Task: estimate the ML-r2SCAN result for TlBaPO$_{4}$ (space group P2$_{1}$) (remark: without LO-TO splitting).
Answer: highest optical phonon frequency at Γ 1047 cm⁻¹

Task: estimate the ML-r2SCAN+rVV10 with HSE06 band edges result for Fm-3m SrF2(110) on P-4m2 AlGaAs2(112) [zincblende (110)].
Answer: valence-band offset (SrF$_{2}$ minus AlGaAs$_{2}$) -5.9 eV

Task: estimate the ML-r2SCAN result for a (10$\bar{1}$0) slab of GaPO$_{4}$ (space group P3$_{1}$21).
Answer: ionization potential (IP) 8.7 eV

Task: estimate the ML-r2SCAN+rVV10 result for a (001) slab of MgIn$_{2}$Te$_{4}$ (space group P2$_{1}$/m) (from the bulk band edges).
Answer: ionization potential (IP) 5.5 eV